ML-r2SCAN+rVV10 predicts that amorphous Sn<sub>0.35</sub>In<sub>0.29</sub>Ga<sub>0.22</sub>Si<sub>0.14</sub>O<sub>1.75</sub> (remark: a learned potential made the glass) has a mass density ρ<sub>m</sub> of 5.84 g/cm3.
ML-r2SCAN+rVV10 predicts that amorphous Ga45Sn24Zn17Sb14 oxide (remark: a learned potential made the glass) has a mass density ρ<sub>m</sub> of 5.88 g/cm3.
ML-r2SCAN gives amorphous Mo41Al32Ni27 (remark: a learned potential made the glass) a mass density ρ<sub>m</sub> of 7.58 g/cm3.
ML-r2SCAN+rVV10 gives amorphous Al<sub>0.76</sub>Nb<sub>0.24</sub>O<sub>1.74</sub> (remark: a learned potential made the glass) a mass density ρ<sub>m</sub> of 3.75 g/cm3.